Machine-learning estimates, not calculations

Pm-3m BaZrO3(110) on P3121 B2O3(01-11) by ML-r2SCAN+rVV10 => work of interfacial separation 1 J/m²
cubic NdTe (100) on orthorhombic Te<sub>2</sub>SO<sub>7</sub> (010) by ML-r2SCAN+rVV10 (remark: this method failed a lab check: work of separation) => work of interfacial separation 0.7 J/m²
tetragonal Zr<sub>2</sub>Si (001) on orthorhombic Ba<sub>5</sub>Sb<sub>4</sub> (100) by ML-r2SCAN+rVV10 (remark: this method failed a lab check: work of separation) => work of interfacial separation 2 J/m²
tetragonal Sn (101) on rhombohedral NdAlO<sub>3</sub> (0001) by ML-r2SCAN+rVV10 (remark: this method failed a lab check: work of separation) => work of interfacial separation 0.7 J/m²
Ce (111)/SiC (11−20) (4H type) stack by ML-r2SCAN+rVV10 (remark: this method failed its lab check) => work of separation (WoS) 3.2 J/m²
trigonal Se (10-10) on rhombohedral InF<sub>3</sub> (01-12) by ML-r2SCAN+rVV10 => work of interfacial separation 0.4 J/m²
monoclinic NbSb<sub>2</sub> (20-1) on rhombohedral Cr<sub>2</sub>O<sub>3</sub> (01-12) by ML-r2SCAN+rVV10 (remark: this method failed a lab check: work of separation) => work of interfacial separation 1.1 J/m²
cubic CuS<sub>2</sub> (100) on orthorhombic Sr<sub>2</sub>Nb<sub>2</sub>O<sub>7</sub> (010) by ML-r2SCAN+rVV10 (remark: this method failed a lab check: work of separation) => work of interfacial separation 0.4 J/m²